Approximate values from a learned model for real and hypothetical materials (not calculations):

junction between InAlSb (In content 18.75%) and InAsP (P content 31.25%), coherently strained to (001)-oriented InAs | ML-HSE06 + SOC (remark: this method failed a lab check) | valence band lineup (In0.1875Al0.8125Sb measured from InAs0.6875P0.3125) 0.46 eV
junction between InGaSb (In content 50%) and In0.25Al0.75As0.4375Sb0.5625, coherently strained to (001)-oriented GaSb | ML-HSE06 + SOC (remark: this method failed a lab check) | valence band lineup (In0.5Ga0.5Sb measured from In0.25Al0.75As0.4375Sb0.5625) 0.67 eV
junction between ZnSe and ZnSTe (Te content 56.25%), coherently strained to (001)-oriented InP | ML-HSE06 + SOC (remark: this method failed a lab check) | valence band lineup (ZnSe measured from ZnS0.4375Te0.5625) -0.41 eV
junction between SiGe (Ge content 81.25%) and SiGe (Ge content 50%), coherently strained to (110)-oriented Ge | ML-HSE06 + SOC (remark: this method failed a lab check) | valence band lineup (Si0.1875Ge0.8125 measured from Si0.5Ge0.5) 0.19 eV
junction between ZnSe and In0.5Al0.5As0.875P0.125, coherently strained to (001)-oriented GaAs | ML-HSE06 + SOC (remark: this method failed a lab check) | valence band lineup (ZnSe measured from In0.5Al0.5As0.875P0.125) -0.76 eV
junction between InGaAs (In content 12.5%) and Al0.6875Ga0.3125As0.5625P0.4375, coherently strained to (001)-oriented Ge | ML-HSE06 + SOC (remark: this method failed a lab check) | valence band lineup (In0.125Ga0.875As measured from Al0.6875Ga0.3125As0.5625P0.4375) 0.55 eV
junction between InGaN (In content 18.75%) and In0.3125Al0.625Ga0.0625N, coherently strained to (0001)-oriented ZnO | ML-HSE06 + SOC (remark: this method failed a lab check) | valence band lineup (In0.1875Ga0.8125N measured from In0.3125Al0.625Ga0.0625N) 0.20 eV
AlAs0.75P0.25/In0.3125Al0.5Ga0.1875As on InP(110) | ML-HSE06 + SOC (remark: this method failed a lab check) | valence band lineup (AlAs0.75P0.25 measured from In0.3125Al0.5Ga0.1875As) -0.24 eV
junction between AlN and In0.3125Al0.25Ga0.4375N, coherently strained to (0001)-oriented GaN | ML-HSE06 + SOC (remark: this method failed a lab check) | valence band lineup (AlN measured from In0.3125Al0.25Ga0.4375N) -0.69 eV
ZnO/In0.125Al0.3125Ga0.5625N on ZnO(0001) | ML-HSE06 + SOC (remark: this method failed a lab check) | valence band lineup (ZnO measured from In0.125Al0.3125Ga0.5625N) 0.13 eV
junction between In0.0625Al0.4375Ga0.5P and Al0.0625Ga0.9375As0.625Sb0.375, coherently strained to (001)-oriented GaP | ML-HSE06 + SOC (remark: this method failed a lab check) | valence band lineup (In0.0625Al0.4375Ga0.5P measured from Al0.0625Ga0.9375As0.625Sb0.375) -1.47 eV
In0.125Ga0.875As/In0.0625Al0.9375P on Ge(110) | ML-HSE06 + SOC (remark: this method failed a lab check) | valence band lineup (In0.125Ga0.875As measured from In0.0625Al0.9375P) 0.98 eV
junction between Al0.75Ga0.25As0.9375Sb0.0625 and GaAsSb (Sb content 43.75%), coherently strained to (001)-oriented AlAs0.25Sb0.75 | ML-HSE06 + SOC (remark: this method failed a lab check) | valence band lineup (Al0.75Ga0.25As0.9375Sb0.0625 measured from GaAs0.5625Sb0.4375) -0.49 eV
junction between InAlP (In content 56.25%) and SiGe (Ge content 28.125%), coherently strained to (001)-oriented Si0.25Ge0.75 | ML-HSE06 + SOC (remark: this method failed a lab check) | valence band lineup (In0.5625Al0.4375P measured from Si0.71875Ge0.28125) -0.63 eV
junction between AlSb and AlGaSb (Al content 87.5%), coherently strained to (001)-oriented Al0.125Ga0.875Sb | ML-HSE06 + SOC (remark: this method failed a lab check) | valence band lineup (AlSb measured from Al0.875Ga0.125Sb) -0.06 eV
junction between ZnCdSe (Zn content 43.75%) and Al0.0625Ga0.9375As0.5625Sb0.4375, coherently strained to (001)-oriented InP | ML-HSE06 + SOC (remark: this method failed a lab check) | valence band lineup (Zn0.4375Cd0.5625Se measured from Al0.0625Ga0.9375As0.5625Sb0.4375) -1.20 eV
junction between In0.375Al0.625As0.5P0.5 and InGaAs (In content 87.5%), coherently strained to (001)-oriented GaAs0.375P0.625 | ML-HSE06 + SOC (remark: this method failed a lab check) | valence band lineup (In0.375Al0.625As0.5P0.5 measured from In0.875Ga0.125As) -0.80 eV
junction between Al0.5625Ga0.4375As0.9375Sb0.0625 and CdS, coherently strained to (001)-oriented Zn0.4375Cd0.5625Se | ML-HSE06 + SOC (remark: this method failed a lab check) | valence band lineup (Al0.5625Ga0.4375As0.9375Sb0.0625 measured from CdS) 1.37 eV
junction between InGaAs (In content 81.25%) and In0.25Ga0.75As0.5625Sb0.4375, coherently strained to (001)-oriented In0.625Al0.375As | ML-HSE06 + SOC (remark: this method failed a lab check) | valence band lineup (In0.8125Ga0.1875As measured from In0.25Ga0.75As0.5625Sb0.4375) -0.32 eV
junction between GaAs and In0.3125Al0.6875As0.5625Sb0.4375, coherently strained to (110)-oriented InP | ML-HSE06 + SOC (remark: this method failed a lab check) | valence band lineup (GaAs measured from In0.3125Al0.6875As0.5625Sb0.4375) -0.06 eV
junction between In0.5625Al0.4375As0.3125Sb0.6875 and InAsP (P content 6.25%), coherently strained to (001)-oriented In0.75Al0.25Sb | ML-HSE06 + SOC (remark: this method failed a lab check) | valence band lineup (In0.5625Al0.4375As0.3125Sb0.6875 measured from InAs0.9375P0.0625) 0.10 eV
junction between InGaP (In content 68.75%) and AlAsSb (Sb content 93.75%), coherently strained to (001)-oriented InP | ML-HSE06 + SOC (remark: this method failed a lab check) | valence band lineup (In0.6875Ga0.3125P measured from AlAs0.0625Sb0.9375) -0.73 eV
Al0.125Ga0.875As/Al0.1875Ga0.8125As on AlAs(001) | ML-HSE06 + SOC (remark: this method failed a lab check) | valence band lineup (Al0.125Ga0.875As measured from Al0.1875Ga0.8125As) 0.04 eV
junction between ZnMgSe (Zn content 75%) and AlAsP (P content 31.25%), coherently strained to (110)-oriented GaAs0.6875P0.3125 | ML-HSE06 + SOC (remark: this method failed a lab check) | valence band lineup (Zn0.75Mg0.25Se measured from AlAs0.6875P0.3125) -0.52 eV